According to ML-r2SCAN, amorphous Mg50Si40Ta10 oxynitride with 37% N (remark: a learned potential made the glass) has a predicted E_g (with band tails) of 3.1 eV.
At the ML-r2SCAN level, Al2O3-SiO2-Ta2O5 glass (35.6 mol% Al2O3 and 15.9 mol% Ta2O5, balance SiO2) (remark: a learned potential made the glass) shows a predicted E_g (with band tails) of 3.8 eV.
At the ML-HSE06 level, non-crystalline La$_2$O$_3$-doped SiO$_2$ (9.3 mol% La$_2$O$_3$) (remark: a learned potential made the glass) shows a predicted E_g (with band tails) of 5.9 eV.
According to ML-r2SCAN+D3, As18Sb16Se11Si6Te49 glass (remark: a learned potential made the glass) has a predicted electronic gap not counting tail states of 1.1 eV.
At the ML-HSE06 level, Sb11Se78Si11 glass (remark: a learned potential made the glass) shows a predicted electronic gap not counting tail states of 2.0 eV.
According to ML-r2SCAN, Al0.67Sr0.33OxNy glass (N/(N+O) = 0.3) (remark: a learned potential made the glass) has a predicted E_g (with band tails) of 2.6 eV.
At the ML-r2SCAN level, Al2O3-SiO2-SrO glass (29.9 mol% Al2O3 and 29.9 mol% SrO, balance SiO2) (remark: a learned potential made the glass) shows a predicted E_g (with band tails) of 4.3 eV.
According to ML-HSE06, Ge7Si19Te74 glass (remark: a learned potential made the glass) has a predicted electronic gap not counting tail states of 1.5 eV.